compound & symmetry & system & functional & remark & result \\
\hline
HoBe$_{13}$ & Fm-3c & - & ML-r²SCAN & - & reflectance (λ = 633 nm) 48 % \\
AlGeP & P3m1 & carbon at the phosphorus position (C$_{P}$) & ML-HSE & further charges may be stable & (−1/0) level's depth below the conduction band minimum 1.2 eV \\
Ti2RuCu5 & Pbam & - & ML-r²SCAN & - & interband contribution to ε$_{2}$ at 1 eV 30 \\
CaMg3Zr6GeO18 & P21 & - & ML-r²SCAN & - & ionic part of the relative permittivity 16 \\